Surrogate-model predictions

## 4H-SiC [P63mc], palladium substituting for silicon next to a scandium atom occupying a silicon site
estimated HSE06 results
pair binding energy for a Fermi level at the valence band's top: 0.41 eV

## zinc-blende GaP, As on P's site next to Ge on Ga's site
ML-estimated HSE06 results
energy gain upon As_P(0) + Ge_Ga(+1) → As_P–Ge_Ga(+1): 0.04 eV

## AlN, Ge interstitial carrying total charge -2, wurtzite
ML-estimated r2SCAN results
migration barrier: 1.73 eV

## wurtzite GaN, P_N-Sn_Ga pair
estimated HSE06 results
energy gain upon P_N(0) + Sn_Ga(+1) → P_N–Sn_Ga(+1): -0.06 eV

## zinc-blende GaAs [F-43m], Ga_As-Y_Ga complex
estimated HSE06 results
complex binding energy, Ga_As(+1) + Y_Ga(0) → Ga_As–Y_Ga(+1): 0.35 eV

## 2H-WS2 [P63/mmc], phosphorus in place of one sulfur atom paired with substitutional titanium on the tungsten sublattice
estimated HSE06 results
binding energy (positive if they attract) (P_S(-1) + Ti_W(0) → P_S–Ti_W(-1)): 0.15 eV

## HfZrO4 [Pc], first-neighbour pair formed by the Zr_Hf substitutional defect and the Zn_Hf substitutional defect, an ordered alloy
surrogate HSE06 results
binding energy (positive if they attract) (Zn_Hf(-2) + Zr_Hf(0) → Zn_Hf–Zr_Hf(-2)): 0.13 eV

## bulk hexagonal BN, nearest-neighbor pair of a Cr interstitial and substitutional Br on the N sublattice
estimated HSE06 results
complex binding energy with E_F at mid-gap: 0.15 eV

## diamond-cubic Ge, complex of a Cl atom occupying a Ge site and N replacing a Ge atom
ML-predicted HSE06 results
remark: shallow levels aren't counted
position of the +2/+1 level above the VBM: 0.44 eV

## zinc-blende InP, nearest-neighbor pair of interstitial Li and the P vacancy
ML-estimated HSE06 results
binding energy (positive if they attract) (between neutral defects): 1.06 eV

## quartz (SiO2) [P3221], Cr_i-K_i pair
ML-predicted HSE06 results
remark: shallow levels aren't counted
ε(+1/0) − E_V: 5.82 eV

## zinc-blende AlAs, B on Al's site next to Si on As's site
estimated HSE06 results
equilibrium binding energy at the valence band's top: 0.2 eV

## m-HfO2, beryllium interstitial beside substitutional sulfur on the oxygen sublattice
ML-HSE06 results
remark: shallow levels aren't counted
+8/+6 ionization level above the VBM: 0.66 eV

## ZrSiO4 [I41/amd], extra Co atom between lattice sites and Mg on the Zr sublattice side by side
ML-predicted HSE06 results
binding energy of the -1 complex: 1.34 eV

## bixbyite Sc2O3, substitutional molybdenum on the scandium sublattice paired with a Li_i interstitial
ML-estimated HSE06 results
remark: shallow levels aren't counted
location of ε(+4/+3) above the valence band edge: 1.53 eV

## 2H-WSe2 [P63/mmc], O substituting for Se next to a Cu_i interstitial
ML-predicted HSE06 results
charge-neutral pair binding energy: 0.07 eV

## bixbyite In2O3, Be at an In site next to a Ca_In substitution
estimated HSE06 results
remark: shallow levels aren't counted
thermodynamic -1/-2 level above the valence band: 1.78 eV

## InGaZnO4 [P2/m], lutetium atom occupying a zinc site next to a gallium vacancy, an ordered alloy
estimated HSE06 results
binding energy (positive if they attract) (Lu_Zn(+1) + v_Ga(0) + h⁺ → Lu_Zn–v_Ga(+2)): 0.75 eV

## wurtzite BeO, Y on the Be site paired with a Be vacancy carrying total charge -1
surrogate r2SCAN results
migration barrier: 2.53 eV

## diamond, first-neighbour pair formed by an interstitial F atom and one S atom in place of a host C atom
estimated HSE06 results
binding energy (positive if they attract) (S_C(0) + F_i(-1) → S_C–F_i(-1)): 1.03 eV

## monoclinic Ga2O3, Cu at a Ga site paired with Zn on the Ga site
ML-predicted HSE06 results
binding energy for all-neutral constituents: 0.55 eV

## ZnO, Cr_int carrying total charge +1, wurtzite
estimated HSE06 results
long-range migration barrier: 0.66 eV

## Si [Fd-3m], vacancy-assisted Cu on Si sites (with V_Si) in the 0 charge state, diamond-cubic
estimated r2SCAN results
migration enthalpy: 1.09 eV

## anatase TiO2, -1 state of H in interstitial configuration
ML-r2SCAN results
kinetic barrier to long-range diffusion: 0.74 eV

## quartz-type GeO2, Li substituting for Ge next to a Te atom occupying an O site
surrogate HSE06 results
remark: shallow levels aren't counted
+1/-1 ionization level above the VBM: 2.87 eV

## TiSi2 [Fddd], O_Ti with a neighbouring V_Ti, C54
ML-predicted r2SCAN results
migration barrier: 3.62 eV

## LiTaO3 [R3c], +1 state of mobile interstitial Bi, rhombohedral
ML-r2SCAN results
diffusion barrier: 1.23 eV

## m-ZrO2, Ge occupying one Zr site as a nearest neighbour of a single Ba atom replacing Zr
ML-estimated HSE06 results
binding energy of the pair in charge state +1: 1.41 eV

## CaF2, interstitial As atoms [+5], fluorite-type
ML-r2SCAN results
kinetic barrier to long-range diffusion: 2.95 eV

## zinc-blende SiGe, iron on the germanium site paired with palladium replacing a silicon atom, an ordered alloy
ML-predicted HSE06 results
binding energy (positive if they attract) (Fe_Ge(0) + Pd_Si(0) → Fe_Ge–Pd_Si(0)): 0.79 eV

## Si2N2O [Cmc21], Fe on the Si sublattice directly beside Mg substituting for Si
surrogate HSE06 results
remark: shallow levels aren't counted
location of ε(-2/-3) above the valence band edge: 3.27 eV

## Y3Al5O12 [Ia-3d], interstitial Mo diffusion, garnet, charge +6
ML-predicted r2SCAN results
hopping barrier for long-range diffusion: 1.92 eV